Properties predicted by machine learning for possibly hypothetical materials (not first-principles results).

When crystalline TaWN2 in contact with a-HfSiO4, with 2 O/nm² at the interface is calculated with ML-r²SCAN (remark: a learned potential made the glass; this method failed a lab check), the effective metal work function is 5.47 eV. When TlSn in contact with a-ZrO2, with 7 O/nm² at the interface is calculated with ML-r²SCAN (remark: a learned potential made the glass; this method failed a lab check), the effective metal work function is 4.87 eV. When Mn3Cr in contact with a-SiO2 is calculated with ML-r²SCAN (remark: a learned potential made the glass; this method failed a lab check), the effective metal work function is 4.17 eV. We ran ML-r²SCAN on Ru3Rh in contact with a-SiO2 (remark: a learned potential made the glass; this method failed a lab check) and found that its effective metal work function is 4.45 eV. We ran ML-r²SCAN on crystalline ReRu on amorphous HfO2 with 2 O/nm² between them (remark: a learned potential made the glass; this method failed a lab check) and found that its effective metal work function is 4.56 eV. When Pb3Mo on amorphous SiO2 is calculated with ML-r²SCAN (remark: a learned potential made the glass; this method failed a lab check), the effective metal work function is 3.93 eV. When TlNi in contact with a-HfO2, with 7 O/nm² at the interface is calculated with ML-r²SCAN (remark: a learned potential made the glass; this method failed a lab check), the effective metal work function is 5.01 eV. When crystalline TaMo in contact with a-ZrO2 is calculated with ML-r²SCAN (remark: a learned potential made the glass; this method failed a lab check), the effective metal work function is 3.80 eV. When La3Ta in contact with a-HfO2, with 2 O/nm² at the interface is calculated with ML-r²SCAN (remark: a learned potential made the glass; this method failed a lab check), the effective metal work function is 3.29 eV. When Os3Pd on amorphous HfO2 is calculated with ML-r²SCAN (remark: a learned potential made the glass; this method failed a lab check), the effective metal work function is 4.46 eV. We ran ML-r²SCAN on largely disordered AlCd in contact with a-HfSiO4 (remark: a learned potential made the glass; this method failed a lab check) and found that its effective metal work function is 3.90 eV. When crystalline Ba3ZrN4 on amorphous ZrO2 is calculated with ML-r²SCAN (remark: a learned potential made the glass; this method failed a lab check), the effective metal work function is 3.63 eV.